Formula & Symmetry & Theory & Stiffness coefficient c$_{13}$ [GPa] \\
\hline
Zn$_{11}$Y$_3$ & Immm & ML-DFT-r2SCAN & 52 \\
CInAlTeSe$_3$ & P1 & ML-r2SCAN+rVV10 & 14 \\
Li3PdGa & Pmmn & ML-DFT-r2SCAN & 32 \\
Al$_7$NiMg$_2$ & I4$_1$md & ML-DFT-r2SCAN & 58 \\